Estimates, from a fitted model

For each compound: ML-estimated Debye temperature [K]; ML-estimated formation energy [eV/at.]
Gd3B3Al5BiO18 | 526 -3.2
TiHfSi | 406 -0.8
AgGdO4 | 330 -1.6
MgSi2Ni | 501 -0.35
Bi3RhLa [I4mm, #107] | 163 -0.62
NbBrTb | 213 -1.0
PdC6 | 557 0.25
Sb5As3O12 | 245 -1.4
GeTa3 | 257 -0.24
Zn3K2O4 | 371 -1.7
Zr2LaSi2C | 432 -0.9
SrBi2H14Br2 | 182 -0.15
RuAgTiO6 | 308 -1.5
Mo2Na2O7 | 336 -2.1
K0.8Rb0.2Au5 | 169 -0.18
Ga2NiHo | 322 -0.69